These calculated values have been blurred a little, so none is exact.

At the approximate r2SCAN meta-GGA level, the E_seg (from bulk Si) for As_Ge or As_Si at the Si0.5Ge0.5/Si(111) interface (1.95×10¹⁴ atoms/cm²) (remark: the alloy is an ordered stand-in) is 0.0 eV.
With approximate HSE06 hybrid DFT, the E_seg (from bulk Ge) for boron occupying Ge or Si lattice sites at the interface of germanium on (001)-oriented silicon (1.69×10¹⁴ atoms/cm²) is 0.1 eV.
Evaluating the E_seg (from bulk Si) for Pb in place of Ge or Si at the interface of Si0.5Ge0.5 on Si(001) (1.69×10¹⁴ per cm²) (remark: the alloy is an ordered stand-in) with approximate r2SCAN meta-GGA gives -0.03 eV.
The E_seg (from bulk Si) obtained with approximate HSE06 hybrid DFT for thallium occupying Ge or Si lattice sites at the interface of germanium on (110)-oriented silicon (1.59×10¹⁴ atoms/cm²) is -0.5 eV.
Modelling P_Ge or P_Si at the Si0.5Ge0.5/Si(001) interface (0.84×10¹⁴ atoms/cm²) (remark: the alloy is an ordered stand-in) with approximate r2SCAN meta-GGA, one finds that the E_seg (from bulk Si) is 0.02 eV.
Method: approximate r2SCAN meta-GGA; property: bulk-to-interface segregation energy ΔE_seg (In0.5Ga0.5P bulk reference); structure: Be incorporated on Ga or In sites at the In0.5Ga0.5P/GaAs(001) heterojunction interface (1.56×10¹⁴ atoms/cm²); value: about -0.22 eV.
The entry for Cd incorporated on Al or Ga sites at the Al0.5Ga0.5As/GaAs(001) heterojunction interface (1.56×10¹⁴ atoms/cm²) records the approximate HSE06 hybrid DFT bulk-to-interface segregation energy ΔE_seg (Al0.5Ga0.5As bulk reference) as about -0.03 eV.
Method: approximate r2SCAN meta-GGA; property: bulk-to-interface segregation energy ΔE_seg (In0.5Ga0.5As bulk reference); structure: nitrogen occupying the arsenic site at the boundary between the In0.5Al0.5As layer and the underlying In0.5Ga0.5As(001) (1.44×10¹⁴ atoms/cm²); value: about -0.65 eV.
Note that the approximate r2SCAN meta-GGA bulk-to-interface segregation energy ΔE_seg (Si0.75Ge0.25 bulk reference) for Tl_Ge or Tl_Si at the interface between Si and the Si0.75Ge0.25(001) substrate (1.66×10¹⁴ atoms/cm²) (remark: the alloy is an ordered stand-in) is about -0.02 eV.
In the case of Bi in place of N at the interface of AlN on GaN(0001) (2.85×10¹⁴ per cm²), the bulk-to-interface segregation energy ΔE_seg (AlN bulk reference) from approximate HSE06 hybrid DFT is about -1.88 eV.
Turning to Cu as an interstitial at the interface of Si0.5Ge0.5 on Ge(001) (1.55×10¹⁴ per cm²) (remark: another sort of site lies lower; the alloy is an ordered stand-in), the approximate HSE06 hybrid DFT E_seg (from bulk Ge) amounts to about -0.26 eV.
Checked the approximate HSE06 hybrid DFT bulk-to-interface segregation energy ΔE_seg (Si0.75Ge0.25 bulk reference) for Na as an interstitial at the interface of Si0.75Ge0.25 on Si(110) (1.19×10¹⁴ per cm²) (remark: the alloy is an ordered stand-in) and got 0.0 eV.
We consider carbon occupying the nitrogen site at the boundary between the AlN layer and the underlying GaN(0001) (2.85×10¹⁴ atoms/cm²), for which the approximate r2SCAN meta-GGA bulk-to-interface segregation energy ΔE_seg (GaN bulk reference) is about 0.00 eV.
For the E_seg (from bulk Ge) for interstitial H at the Si0.5Ge0.5/Ge(001) interface (1.55×10¹⁴ atoms/cm²) (remark: the alloy is an ordered stand-in), the approximate r2SCAN meta-GGA value is about -0.1 eV.
Modelling substitutional S on the Ge site at the GaAs/Ge(001) interface (0.78×10¹⁴ atoms/cm²) with approximate r2SCAN meta-GGA, one finds that the E_seg (from bulk Ge) is about -0.8 eV.
What does approximate HSE06 hybrid DFT give for the bulk-to-interface segregation energy ΔE_seg (In0.5Al0.5As bulk reference) of Sn substituting for Al, Ga or In at the In0.5Al0.5As/In0.5Ga0.5As(001) interface (1.44×10¹⁴ atoms/cm²)? -0.16 eV.
